## Si0.65625Ge0.3125Sn0.03125/AlAs1−xSbx (x = 0.0625) interface, coherently strained to (001)-oriented Si
ML-HSE06 + spin-orbit coupling results
remark: this method failed a lab check
conduction band offset ΔEc (positive if lower in Si0.65625Ge0.3125Sn0.03125): 0.01 eV